Surrogate-model predictions

ML-estimated r2SCAN+rVV10 gives tetragonal AgLaOS (001)/trigonal Ge₃N₄ (101̄0) a work of separation of 1.8 J/m².
ML-estimated r2SCAN+rVV10 gives cubic ZrRu (110)/orthorhombic Ag₂SO₄ (011) (remark: this method failed a lab check: work of separation) a work of separation of 2.3 J/m².
ML-estimated r2SCAN+rVV10 predicts that rhombohedral Ni₃C (101̄4)/tetragonal Sr₄As₂O (001) (remark: this method failed a lab check: work of separation) has a work of separation of 1.8 J/m².
ML-estimated r2SCAN+rVV10 predicts that hexagonal Nb₃Se₄ (101̄0)/cubic LaMg (110) has a work of separation of 1.7 J/m².
ML-estimated r2SCAN+rVV10 gives hexagonal Mo₂GaC (0001)/orthorhombic Zn₂SnO₄ (101) [spinel (111)] (remark: this method failed a lab check: work of separation) a work of separation of 2.9 J/m².
ML-estimated r2SCAN+rVV10 predicts that hexagonal Be (0001)/tetragonal Mo₃B₂ (100) has a work of separation of 4 J/m².
ML-estimated r2SCAN+rVV10 gives Pnma Cs2S(100) on Cmc21 Y3GaO6(110) a work of separation of 0.7 J/m².
ML-estimated r2SCAN+rVV10 predicts that rhombohedral KSmS₂ (101̄4)/orthorhombic LaYO₃ (001) has a work of separation of 0.9 J/m².
ML-estimated r2SCAN+rVV10 predicts that tetragonal RuO₂ (110)/cubic ZrB₁₂ (111) has a work of separation of 3 J/m².
ML-estimated r2SCAN+rVV10 gives tetragonal V₃B₂ (110)/cubic NdMg₂ (111) a work of separation of 3.4 J/m².
ML-estimated r2SCAN+rVV10 gives cubic CsPbCl₃ (100)/tetragonal SrO₂ (001) a work of separation of 0.4 J/m².
ML-estimated r2SCAN+rVV10 gives cubic Fe₃Si (110)/tetragonal SrZnF₄ (001) (remark: this method failed a lab check: work of separation) a work of separation of 1.2 J/m².
ML-estimated r2SCAN+rVV10 predicts that C2/m Sr2Ru3O10(100) on Fd-3m Si(111) (remark: this method failed a lab check: work of separation) has a work of separation of 2.9 J/m².
ML-estimated r2SCAN+rVV10 gives tetragonal Cu₂ZnGeSe₄ (001)/tetragonal WO₃ (001) a work of separation of 0.5 J/m².
ML-estimated r2SCAN+rVV10 predicts that cubic LaTe (100)/tetragonal RuO₂ (100) has a work of separation of 2.9 J/m².
ML-estimated r2SCAN+rVV10 gives hexagonal Ru (0001)/hexagonal CdSe (112̄0) (remark: this method failed a lab check: work of separation) a work of separation of 1.8 J/m².
ML-estimated r2SCAN+rVV10 predicts that rhombohedral NaHoS₂ (101̄1)/rhombohedral Tl₂O (0001) has a work of separation of 0.4 J/m².
ML-estimated r2SCAN+rVV10 predicts that orthorhombic Ta₃I₇ (001)/orthorhombic Si₂CN₄ (100) has a work of separation of 0.3 J/m².
ML-estimated r2SCAN+rVV10 gives tetragonal Ta₂Si (211)/orthorhombic Ge₂ON₂ (100) (remark: this method failed a lab check: work of separation) a work of separation of 3.3 J/m².
ML-estimated r2SCAN+rVV10 predicts that cubic Li (110)/tetragonal Mo₃B₂ (201) has a work of separation of 2.4 J/m².
ML-estimated r2SCAN+rVV10 predicts that cubic Pd₁₃Te₃ (100)/cubic ThSe (100) has a work of separation of 2.8 J/m².
ML-estimated r2SCAN+rVV10 gives cubic TmMg (110)/cubic HoAs (100) a work of separation of 1.7 J/m².
ML-estimated r2SCAN+rVV10 predicts that Fm-3m PaN(111) on P42/mnm MgH2(100) (remark: this method failed a lab check: work of separation) has a work of separation of 2 J/m².
ML-estimated r2SCAN+rVV10 gives orthorhombic HfGe₂ (021)/orthorhombic BiCuS₂ (001) (remark: this method failed a lab check: work of separation) a work of separation of 0.7 J/m².
ML-estimated r2SCAN+rVV10 predicts that tetragonal IrO₂ (100)/tetragonal SnF₄ (001) (remark: this method failed a lab check: work of separation) has a work of separation of 0.9 J/m².
ML-estimated r2SCAN+rVV10 predicts that cubic YbHg (100)/orthorhombic PdSi (011) has a work of separation of 2.8 J/m².
ML-estimated r2SCAN+rVV10 predicts that cubic TiRe (110)/orthorhombic BaGeO₃ (001) (remark: this method failed a lab check: work of separation) has a work of separation of 1 J/m².
ML-estimated r2SCAN+rVV10 gives C2/m Pt3Si(11-1) on P63/mmc Ru(0001) a work of separation of 4.5 J/m².
ML-estimated r2SCAN+rVV10 predicts that orthorhombic BeAl₂O₄ (100)/trigonal SrMg₂As₂ (101̄1) has a work of separation of 1.7 J/m².
ML-estimated r2SCAN+rVV10 gives tetragonal Hf₂Ge (112)/cubic CoSi₂ (110) a work of separation of 3.7 J/m².
ML-estimated r2SCAN+rVV10 gives cubic Ti₃InN (100)/orthorhombic LaAsTe (101) (remark: this method failed a lab check: work of separation) a work of separation of 1.9 J/m².
ML-estimated r2SCAN+rVV10 predicts that cubic CoSi (110)/hexagonal ZrB₂ (101̄1) has a work of separation of 3.1 J/m².